These calculated values have been blurred a little, so none is exact

approximate HSE06 run on diamond-cubic Ge (space group Fd-3m, #227), Ga_Ge-F_i complex finished: pair binding energy (energy cost of separating the pair) for neutral pair from neutral constituents = 0.8 eV
approximate HSE06 run on ordered Hf0.5Zr0.5O2 (space group Pc, #7), La_Zr-W_Hf complex, ordered arrangement of the alloy atoms finished: pair binding energy (energy cost of separating the pair) for La_Zr^1- + W_Hf^1+ ⇌ (La_Zr-W_Hf)^0 = 0.19 eV
approximate HSE06 run on diamond cubic Si, Ga_Si-In_Si complex finished: pair binding energy (energy cost of separating the pair) for Ga_Si^1- + In_Si^0 ⇌ (Ga_Si-In_Si)^1- = 0 eV
approximate HSE06 run on m-HfO2, Ba_Hf-Ba_Hf complex finished: pair binding energy (energy cost of separating the pair) for Ba_Hf^2- + Ba_Hf^2- ⇌ (Ba_Hf-Ba_Hf)^4- = 0.35 eV
approximate HSE06 run on wurtzite AlN (space group P6_3mc, #186), Hf_Al-Sc_Al complex finished: pair binding energy (energy cost of separating the pair) for neutral pair from neutral constituents = 1.23 eV
approximate HSE06 run on α-Al2O3 (space group R-3c, #167), N_O-Zn_Al complex finished: pair binding energy (energy cost of separating the pair) for neutral pair from neutral constituents = 1.17 eV
approximate HSE06 run on C (space group Fd-3m), Ge on C's site next to O on C's site finished: pair binding energy (energy cost of separating the pair) for Ge_C^0 + O_C^2- ⇌ (Ge_C-O_C)^2- = 2.61 eV
approximate HSE06 run on m-ZrO2, Al_Zr-Hf_Zr complex finished: pair binding energy (energy cost of separating the pair) for Al_Zr^0 + Hf_Zr^0 ⇌ (Al_Zr-Hf_Zr)^0 = -0.12 eV
approximate HSE06 run on beta-Ga2O3 (space group C2/m), Al on Ga's site next to a vacancy of Ga (remark: Al_Ga–v_Ga(+1) can rearrange into a lower defect; Al_Ga–v_Ga can rearrange into a lower defect; v_Ga(+2) can rearrange into a lower defect; the host may rearrange around v_Ga(+2); v_Ga can rearrange into a lower defect) finished: pair binding energy (energy cost of separating the pair) for Fermi level at the host's own trapped hole's level = -0.94 eV
approximate HSE06 run on alpha-quartz SiO2 (space group P3221), C on Si's site next to S on O's site (remark: C_Si–S_O can rearrange into a lower defect) finished: pair binding energy (energy cost of separating the pair) for C_Si^0 + S_O^1+ ⇌ (C_Si-S_O)^1+ = 1.09 eV
approximate HSE06 run on 2H-WSe2 (space group P63/mmc), Cl on Se's site next to a vacancy of Se finished: pair binding energy (energy cost of separating the pair) for neutral pair from neutral constituents = 1.02 eV
approximate HSE06 run on zircon-type ZrSiO4, Y_Zr-Y_Zr complex finished: pair binding energy (energy cost of separating the pair) for Y_Zr^1- + Y_Zr^0 ⇌ (Y_Zr-Y_Zr)^1- = 0.2 eV